compound  space group  system  method  remark  result
HfNI bilayer  -  -  ML-r2SCAN+rVV10  this method failed a lab check  interlayer separation energy 0.277 J/m²
CsCoNb2O7(013) surface  Pmc21, no. 26  from the bulk band edges  ML-r2SCAN  -  ionization potential 6.51 eV
Pd6PtAu  Fddd  (111) surface  ML-r2SCAN  -  workfunction 5.04 eV
Co(0001)/BaF2(111) (fluorite structure)  -  -  ML-r2SCAN+rVV10 with HSE06 band edges  -  n-type Schottky barrier 3.29 eV
Y3S5  P21  temperature: 300  ML-r2SCAN+rVV10  -  isotropic average of the lattice thermal conductivity tensor at 300 K without isotopic disorder (phonon Boltzmann equation, r2SCAN meta-GGA) 2.05 W/mK
TaZn2P3(100) surface  Cmc21, no. 36  from the bulk band edges  ML-r2SCAN+rVV10  -  ionization potential 5.40 eV
MgS/Zn0.6875Mg0.3125Se heterostructure, pseudomorphic on GaAs(110)  -  -  ML-HSE06 with spin–orbit coupling  this method failed a lab check  electron barrier from MgS into Zn0.6875Mg0.3125Se -0.49 eV
Fm-3m Au(110)/F-43m VFeSb(110) contact  -  -  ML-r2SCAN+rVV10 with HSE06 band edges  this method failed a lab check  n-type Schottky barrier 0.75 eV
melt-quenched amorphous Te0.62As0.22Ge0.16  -  -  ML-r2SCAN+D3  a learned potential made the glass  ΔE_f 0.10 eV atom⁻¹
Mn3Pd2In3(021) surface  Cmcm, no. 63  -  ML-r2SCAN+rVV10  -  workfunction 4.20 eV
melt-quenched amorphous Al0.63Ti0.32Sc0.05O1.66  -  -  ML-r2SCAN  a learned potential made the glass  predicted band gap E_g including band-tail states 3.15 eV
Y2As4O9  P-1, no. 2  -  ML-r2SCAN  -  r2SCAN electronic dielectric constant 3.64
β-Al0.25In0.25Ga1.5O3/β-AlGaO3 heterostructure, pseudomorphic on β-In0.5Ga1.5O3(001)  -  -  an ML model of a dielectric-dependent hybrid with spin–orbit coupling  this method failed a lab check  electron barrier from β-Al0.25In0.25Ga1.5O3 into β-AlGaO3 0.74 eV
IrZn11  P63/mmc, no. 194  -  ML-r2SCAN  -  predicted energy band gap 0.00 eV
Mg15Sc2Nb12Co10  Pbca, no. 61  -  ML-r2SCAN  -  rigidity modulus 46.6 GPa
Ta(110)/Sc2Si2O7(111) (thortveitite structure)  -  -  ML-r2SCAN+rVV10 with HSE06 band edges  -  n-type Schottky barrier 1.85 eV
P4mm BaTiO3(100) with a Pm-3m ScF3(110) overlayer  -  -  ML-r2SCAN+rVV10  this method failed a lab check  work of interfacial separation 1.20 J/m²
LiSbTe2(10-14) surface  R-3m, no. 166  -  ML-r2SCAN  -  ionization potential 4.72 eV
melt-quenched amorphous Se0.49Ge0.32Ga0.19  -  -  ML-r2SCAN+D3  a learned potential made the glass  predicted E_g excluding tail states 1.59 eV
Nb2Sn2C  P63/mmc, no. 194  -  ML-r2SCAN  -  plasma energy ħω_p 4.95 eV
NbZn2Ag2SbO8  C2/m, no. 12  300 K  ML-r2SCAN  -  k_L (no isotope scattering) 2.48 W/mK
AuPb2 deposited on GaN(10-10)  -  -  ML-r2SCAN  -  interfacial energy 1.53 J/m²
SrZrO3/Sr0.5Pb0.5Zr0.25Hf0.75O3 heterostructure, pseudomorphic on SrSnO3(001)  -  -  an ML model of a dielectric-dependent hybrid with spin–orbit coupling  this method failed a lab check  hole barrier from SrZrO3 into Sr0.5Pb0.5Zr0.25Hf0.75O3 -1.28 eV
La3Rh2AgIn3  P-62m  -  ML-r2SCAN  -  rigidity modulus 27.1 GPa